Approximate values: calculated results with some random noise added.

Evaluating the E(solute at interface) − E(solute in bulk In0.5Al0.5P) for an interfacial B impurity occupying the Al, Ga or In site in the In0.5Al0.5P-on-In0.5Ga0.5P(001) heterostructure (1.55·10¹⁴ at./cm²) with approximate DFT-r2SCAN gives -0.1 eV.
Entry for an Al-on-B substitution adjacent to a Mg-on-B substitution (Al(B)–Mg(B)) in hexagonal BN (remark: Al_B–Mg_B(-1) is lower with its parts further apart): approximate PBE0 E_bind ((Al(B)-Mg(B))′ from Al(B)^× + Mg(B)′, positive means attraction) = about 0.73 eV.
Approximate DFT-r2SCAN puts the E(solute at interface) − E(solute in bulk Si0.5Ge0.5) for F (interstitial) at the boundary between the Si0.5Ge0.5 layer and the underlying Si(001) (0.84·10¹⁴ at./cm²) (remark: the alloy is an ordered stand-in) at 0.0 eV.
Question: For a Hf-on-Al substitution adjacent to a N-on-O substitution (Hf(Al)–N(O)) in rhombohedral LaAlO3 (R-3c), what is the lowest total energy found for defects 4.14 Å apart minus that of the nearest pair in the 0 charge state in approximate DFT-r2SCAN? Answer: about 0.6 eV.
Here the E_bind (Fermi energy at mid-gap, positive means attraction) for F on S's site next to P on S's site in 2H-MoS2 (P63/mmc) is given by approximate DFT-HSE06 as 0.3 eV.
According to approximate r²SCAN+rVV10 with HSE06 band edges, the conduction band step from the bottom layer to the top layer for the 2D heterostructure GeH/BiTeBr (remark: unreliable, as it has next to no gap) equals 1.89 eV.
In the approximate PBE0 description of N on O's site next to Ti on Ga's site in β-Ga2O3 (C2/m) (remark: at or just beyond a band edge in HSE06), the (0/1−) defect level below the bottom of the conduction band is about 0.8 eV.
Based on approximate r²SCAN with HSE06 band edges, the hole injection barrier for a ZrMo2/ZnO(000-1) stack (remark: this method failed its lab check) is estimated at 2.54 eV.
For O (interstitial) at the boundary between the GaP layer and the underlying Si(001) (1.69·10¹⁴ at./cm²), the approximate DFT-r2SCAN dopant segregation energy (interface minus Si bulk) is about -0.3 eV.
Turning to the Si/amorphous Ti0.50Si0.50 interface (sample 6) with Ga in place of Si at site 3 of layer 1 (neighboring atoms: 4 Ti and 2 Si), the approximate HSE06 (VASP, unrelaxed, k points: 2) segregation energy with respect to a bulk site amounts to about -1.03 eV.
The table lists the approximate DFT-HSE06 shift in band alignment of In0.25Ga0.75As with respect to GaAs for the P-on-As substitutional defect at the interface of In0.25Ga0.75As on (001)-oriented GaAs (1.56·10¹⁴ at./cm²) as about 0.00 eV.
The approximate DFT-HSE06 prediction for the E_bind (neutral defects, positive means attraction) of a Cu-on-Ga substitution adjacent to a Te-on-As substitution (Cu(Ga)–Te(As)) in GaAs is 1.6 eV.
Turning to amorphous Al2O3 with a crystalline HfTa metal gate, with 4.5 O/nm² at the interface (remark: a learned potential made the glass; doubtful), the approximate r²SCAN with HSE06 band edges hole injection barrier amounts to about 4.8 eV.
Density functional theory with approximate DFT-r2SCAN puts the three-dimensional migration energy for the Ta–vacancy pair moving on the Co sublattice in hcp Co (P6_3/mmc) at about 0.83 eV.
